A fitted model's guesses for possibly hypothetical materials:

| Formula | Space group | System | Method | Migration barrier [eV] |
|---|---|---|---|---|
| V₃O₇ | C2/c | Vac_O migration, ion charge: -2, path: the easiest | ML-r2SCAN on a learned potential's paths | 0.52 |